Estimates, from a fitted model

For each compound: ML-estimated forbidden gap [eV]; ML-estimated static dielectric constant; ML-estimated Debye characteristic temperature [K]
NiGeH2O4 is 4.07, 7.9, 521
Eu3Bi2Se2S4 is 0.81, 29, 207
As4Cr2O13 is 2.97, 8, 497
HgS0.94Se0.06O4 is 4.02, 11, 250
Fe0.96Co0.04CSNI0.01 is 2.59, 8, 292
NiO0.89F0.11 is 3.79, 11, 562
Mg2Co0.6Fe0.4NO2 is 1.82, 11, 549
Zn2Cu2Mo2PtO10 is 1.96, 10, 305
Li2.6Se0.64As0.36 is 2.77, 11, 423
AgGeB3O7 is 4.06, 7.2, 507
Nd0.1Sm0.9VO4 is 3.60, 12, 402
PbB2S4 is 2.56, 20, 250
In3.75Al0.25Se3 is 0.83, 26, 186
AgF5Ti is 3.72, 11, 227
Rb2.91K0.09LaI6 is 3.93, 6.1, 104
KY0.99In0.01Te2O6 is 3.74, 11, 266
PbSe0.85Te0.15 is 0.18, 300, 170
AlBiOF4 is 4.62, 15, 350
Rb2TiCu2O4 is 2.69, 9, 263
CaSe0.97Te0.03 is 4.05, 10, 320
Ba2Nd2O5 is 4.46, 26, 319
SmSbO3 is 3.08, 16, 298
Sn0.95B0.05O2 is 3.90, 13, 539
Rb10Co2S7 is 1.91, 7.3, 171